Surrogate-model predictions for real and hypothetical materials (not first-principles results).

Task: estimate the ML-r2SCAN with HSE06 band edges result for a F self-interstitial (F(i)) in orthorhombic europic fluoride (remark: further charges may be stable).
Answer: transition level above valence band (+1/0) 0.89 eV